Surrogate-model predictions

When Cu3Au(111) on a C(110) (diamond type) substrate is calculated with estimated r2SCAN+rVV10 (remark: this method failed its lab check), the work of interfacial separation per unit area is 2.67 J/m2.
When cubic CaSe(100) covered by hexagonal AlN(10-10) is calculated with estimated r2SCAN+rVV10, the interface separation energy is 0.82 J/m2.
We ran estimated r2SCAN+rVV10 on Fm-3m KF(100) on P-3m1 AgScSe2(10-14) and found that its interface separation energy is 0.45 J/m2.
When WC-type ZrTe(11-20) covered by fcc Pt(111) is calculated with estimated r2SCAN+rVV10, the interface separation energy is 3.28 J/m2.
We ran estimated r2SCAN+rVV10 on orthorhombic PdSe2(001) covered by hexagonal PtSn(10-10) (remark: this method failed a lab check: work of separation) and found that its interface separation energy is 0.71 J/m2.
When body-centered tetragonal In(101) covered by fcc Th(111) is calculated with estimated r2SCAN+rVV10, the interface separation energy is 2.04 J/m2.
We ran estimated r2SCAN+rVV10 on monoclinic Ag2SiS3(001) covered by TiSi2(111) [Fddd] (remark: this method failed a lab check: work of separation) and found that its interface separation energy is 0.72 J/m2.
When orthorhombic GeSe(100) covered by hexagonal Cd(10-10) is calculated with estimated r2SCAN+rVV10 (remark: this method failed a lab check: work of separation), the interface separation energy is 0.59 J/m2.